formula  symmetry  system  functional  remark  result
MgGa2SiO6  P2_1/c  -  ML-r²SCAN  -  estimated energy gap 3.99 eV
SrZn2F6  P-31m  -  ML-DD-r²SCANH with spin-orbit coupling  -  estimated energy gap 10.54 eV
Nb2O5(100)/hexagonal MoTe2(0001)  -  -  ML-r²SCAN+rVV10 with HSE06 band edges  -  valence band offset E_v(Nb2O5) − E_v(MoTe2) -3.27 eV
ordered In0.75Ga0.25Sb  P-43m  In vacancy migration, ion charge: 3, path: the easiest  ML-HSE06 on a learned potential's paths  -  migration barrier 1.52 eV
MgFe2S4  Fd-3m  (110) surface, from the bulk band edges  ML-HSE  -  ionization energy 6.67 eV
LaScSiIr3Pd5  P4mm  -  ML-r²SCAN  -  modulus of rigidity (G) 66 GPa
Cu4Ag2Pd9Pt9  P4/mmm  -  ML-r²SCAN  -  estimated energy gap 0.00 eV
CaFe2Sb2O7  R32  -  ML-r²SCAN  -  CBM effective mass 3.3 m₀
Si0.84Al0.16O1.92 glass  -  -  ML-r²SCAN  a learned potential made the glass  estimated band gap (tail states included) 5.05 eV
Sn0.55Al0.22Zn0.19In0.04O1.68 glass  -  -  ML-r²SCAN  a learned potential made the glass  static k value 13.5
PtMg  P6/mmm  (10-11) surface  ML-r²SCAN  -  workfunction 4.07 eV
Mn3Fe2O8  Pmn2_1  -  ML-r²SCAN+U and HSE06  -  high-frequency dielectric constant 6.58
HgIn2Si2Se2  R-3m  -  ML-HSE06 with spin-orbit coupling where it matters, over all directions  -  CBM effective mass 0.172 m₀
Na2AgAt3F18  I4mm  V_F  ML-HSE  further charges may be stable  (-/0) defect level above the top of the valence band 2.85 eV
MgSe/AlP, (110) orientation, at the in-plane lattice constant of InAs0.5P0.5  -  -  ML-HSE06+SOC  this method failed a lab check  valence band offset E_v(MgSe) − E_v(AlP) -1.35 eV
ordered Cd0.2Zn0.8Se0.8S0.2  Imm2  Cd_Se, in the growth environment that most promotes this defect  ML-r²SCAN with HSE06 band edges  further charges may be stable  E_form (E_F at midgap) 2.08 eV
ordered Nb0.5Ta0.5Si  Amm2  (120)-oriented surface  ML-r²SCAN  -  F adsorption energy (r2SCAN) -1.87 eV
AgNaMnO2  Cccm  at T = 300 K  ML-r²SCAN+U  -  lattice contribution to thermal conductivity in the isotopically pure limit 4.0 W m⁻¹ K⁻¹
bilayer ZnAs2O4  -  -  ML-r²SCAN+rVV10  this method failed a lab check  work of separation W_sep 0.353 J/m^2
Na3SrPuCrCl10  P-1  -  ML-r²SCAN+U  -  CBM effective mass 20.5 m₀
WSe2(0001)/YVO4(100)  -  -  ML-r²SCAN+rVV10 with HSE06 band edges  -  valence band offset E_v(WSe2) − E_v(YVO4) 3.40 eV
P-3m1 Ag2F(01-11) on P-4m2 Si3Ge(210) [diamond structure (310)]  -  -  ML-r²SCAN+rVV10 with HSE06 band edges  this method failed a lab check  n-SBH 0.54 eV
ordered NaI0.25Br0.75  Cmmm  -  ML-r²SCAN+rVV10  -  hole effective mass 1.97 m₀
magnesium silicon yttrium oxynitride glass (Si/(Mg+Si+Y) = 0.46, Y/(Mg+Si+Y) = 0.08, N/(N+O) = 0.28)  -  -  an ML model of a learned potential  -  mass density (ρ) 3.06 g cm⁻³